{"formula": "GeSnMoO6", "sg": "P42nm", "xc": "ML-HSE06 hybrid DFT", "refractive index": 2.2}
{"formula": "SnCl₂F", "sg": "#71", "xc": "ML-HSE06 hybrid DFT", "predicted minimum direct band gap [eV]": 3.1}
{"formula": "Ga₄InAgSe₈", "sg": "#5", "xc": "ML-r2SCAN+rVV10", "frequency of the uppermost LO branch as q → 0 [cm^-1]": 281}
{"formula": "MgCu₂GeSeS₃", "sg": "#8", "xc": "ML-r2SCAN meta-GGA", "largest squared thickness coupling factor [%]": 0.5}
{"formula": "NpRb₂F₇", "sg": "#15", "xc": "ML-r2SCAN meta-GGA", "gap to the next-higher conduction band [eV]": 0.0}
{"formula": "C₈H₂₀Cl₅Hg₂N", "sg": "#2", "xc": "ML-r2SCAN + spin-orbit coupling", "r²SCAN bandgap including SOC [eV]": 3.5}
{"formula": "film of cubic rubidium chloride (100) on perovskite lanthanum rhodate (001)", "xc": "ML-r2SCAN+rVV10", "interface dipole potential step ΔV [eV]": -1.7}
{"formula": "Fdd2 PdF4(110) on F-43m ZnSe(110)", "xc": "ML-r2SCAN+rVV10", "closest atomic contact across the interface [Å]": 1.9}